Q: What does ML-r2SCAN+rVV10 give for Mg2ZnBe7Te10 (P2_1, No. 4)?
A: The estimated Eg is 2.61 eV.